# Estimates from a network trained on simulations (not first-principles results)

When Ag21Cu3Si7BO32 in R3 is calculated with ML-r²SCAN, the maximum atomic magnetic moment μ_max is 0.51 μ_B.
We ran ML-r²SCAN on ZnMg₃La₂Ge₄ in P4̄m2, No. 115 and found that its imaginary part of the interband dielectric function at 1 eV is 19.9.